Estimates, from a fitted model

# ML-estimated band gap energy [eV]; ML-estimated heat conductivity [W/(m K)]; ML-estimated bulk modulus [GPa]
Cu0.5SiPb1.75Se0.8S3.2 1.55 0.53 41.9
Ti0.05In0.95AgO2 2.92 4.37 131
Cd0.19Zn0.81Se 2.38 3.84 61
InP0.99Sb0.01 1.33 33.6 69
ZnInGaS4 3.22 3.24 47.3
YO1.4H0.078F0.122 5.87 3.82 143
RbZrCuO3 2.97 1.78 72
GdLa0.85Sc0.15W2O9 4.26 2.11 119
CdSc2Te4 0.80 1.43 48.2
LiMn0.1Sn1.9O4 3.21 5.5 126
ZnP4 1.12 4.83 71
BiKOS (P4/nmm) 1.64 1.16 38.4
Pb2Sn4O9F2 3.44 3.50 127
LiLaSe2 2.56 1.71 44.3
Rb2Na0.7K0.3YF6 9.84 1.29 36.3
BaCdSiS4 3.74 1.03 37.7
BaTa2P2O11 4.03 2.75 64
C2FeN2Se2 3.00 3.82 21.0
Ga1.71Al0.29O3 5.16 8.2 187
Ta2Be3ZnO9 4.86 3.70 187
K2InAgBr6 2.59 0.470 21.5
LaP5Ge3 0.89 2.65 61
Pd0.02Ir0.98Sb3 0.29 13.4 114
PrFe2CO6 2.38 3.18 128
Tl2Sc2GeSe6 1.29 0.76 36.1
AgPSe3 1.89 0.82 20.6
Y1.13Al0.87O3 6.71 6.3 178
Ga4Se7S 2.14 1.26 32.0
Cs3Sb0.32Bi1.68Cl9 2.98 0.300 13.9
Ag0.5Co0.0525Fe1.6975GeS4 1.40 1.69 61
Si0.7Ge0.3H4 7.67 3.53 5.7
BaAl2Se4 4.19 1.41 31.9